Approximate values from a learned model for real and hypothetical materials (not first-principles results)

Q: What does ML-DFT (r2SCAN) give for CuF7In (space group Imma, No. 74)?
A: The modulus of rigidity is 18 GPa.

Q: What does ML-r2SCAN+U give for Mn(N2H5)2(SO4)2 (space group P-1)?
A: The modulus of rigidity is 19 GPa.

Q: What does ML-DFT (r2SCAN) give for Sc4IrPt2Zn (space group R-3m)?
A: The modulus of rigidity is 52 GPa.

Task: estimate the ML-DFT (r2SCAN) result for Ag2BaLaSn2Sr4 (space group P4/mbm, No. 127).
Answer: modulus of rigidity 18 GPa

Q: What does ML-DFT (r2SCAN) give for B2Sn4W3 (space group C2, No. 5)?
A: The modulus of rigidity is 75 GPa.

Q: What does ML-r2SCAN+rVV10 give for AsCdScSe (space group C2/c, No. 15)?
A: The modulus of rigidity is 28 GPa.

Task: estimate the ML-DFT (r2SCAN) result for BiGdH6Ru3SbY (space group P-6m2, No. 187).
Answer: modulus of rigidity 47 GPa

Task: estimate the ML-DFT (r2SCAN) result for Ta5Ti4Zn (space group P4/mmm, No. 123).
Answer: modulus of rigidity 49 GPa

Task: estimate the ML-r2SCAN+rVV10 result for Cr3Li3N2O14Zr2 (space group R-3m, No. 166).
Answer: modulus of rigidity 47 GPa

Q: What does ML-DFT (r2SCAN) give for CuNiRhZr (space group C2/m, No. 12)?
A: The modulus of rigidity is 66 GPa.

Task: estimate the ML-r2SCAN+rVV10 result for Cu2Ge2Te3 (space group Imm2, No. 44).
Answer: modulus of rigidity 25 GPa

Task: estimate the ML-DFT (LDA) result for Be6Ru3Zr (space group Cmm2, No. 35).
Answer: modulus of rigidity 113 GPa

Task: estimate the ML-DFT (r2SCAN) result for Eu3Ga10Mn5Pd3Rh6 (space group P-43n, No. 218).
Answer: modulus of rigidity 47 GPa

Q: What does ML-DFT (r2SCAN) give for Al5Ta4Zr (space group P4/mmm, No. 123)?
A: The modulus of rigidity is 74 GPa.

Task: estimate the ML-DFT (r2SCAN) result for Mg2RaSb6Sr3Zn3 (space group Cc, No. 9).
Answer: modulus of rigidity 24 GPa

Task: estimate the ML-r2SCAN+rVV10 result for Mg2Se2TeZn (space group P63mc, No. 186).
Answer: modulus of rigidity 18 GPa

Q: What does ML-r2SCAN+rVV10 give for Cs2UAs2S6 (space group C2/m)?
A: The modulus of rigidity is 12 GPa.

Task: estimate the ML-DFT (r2SCAN) result for FeGe3Ni2 (space group Pbcn, No. 60).
Answer: modulus of rigidity 75 GPa

Q: What does ML-DFT (r2SCAN) give for Be4Li (space group I4/m, No. 87)?
A: The modulus of rigidity is 67 GPa.

Q: What does ML-DFT (r2SCAN) give for Cd5In2Te8 (space group Pcca)?
A: The modulus of rigidity is 13 GPa.

Task: estimate the ML-r2SCAN+rVV10 result for Co2Se3V (space group P21/m, No. 11).
Answer: modulus of rigidity 20 GPa

Task: estimate the ML-DFT (r2SCAN) result for Al2Co2Mg5Ni8Zr (space group P21/c, No. 14).
Answer: modulus of rigidity 60 GPa

Task: estimate the ML-DFT (r2SCAN) result for Ti4InAs6O13 (space group P1).
Answer: modulus of rigidity 30 GPa

Q: What does ML-DFT (r2SCAN) give for Y2AlCrB10 (space group P21/c)?
A: The modulus of rigidity is 163 GPa.

Q: What does ML-DFT (r2SCAN) give for Al4Gd2In2Ir3Sc5 (space group Imm2, No. 44)?
A: The modulus of rigidity is 53 GPa.

Task: estimate the ML-r2SCAN+rVV10 result for Bi3S6Sb (space group P21, No. 4).
Answer: modulus of rigidity 15 GPa

Task: estimate the ML-DFT (r2SCAN) result for C5RbTi2W2 (space group R-3m, No. 166).
Answer: modulus of rigidity 91 GPa

Q: What does ML-r2SCAN+U give for CoMo2O8V (space group P-1, No. 2)?
A: The modulus of rigidity is 74 GPa.

Task: estimate the ML-DFT (r2SCAN) result for HfInSc14 (space group P-3c1, No. 165).
Answer: modulus of rigidity 34 GPa

Q: What does ML-r2SCAN+rVV10 give for Ge2SnTe3Y6 (space group C2/m, No. 12)?
A: The modulus of rigidity is 40 GPa.

Q: What does ML-r2SCAN+rVV10 give for InSbSe (space group Pm, No. 6)?
A: The modulus of rigidity is 12 GPa.

Q: What does ML-DFT (r2SCAN) give for Ag2Co8Li9Mg8Zr4 (space group P-4, No. 81)?
A: The modulus of rigidity is 33 GPa.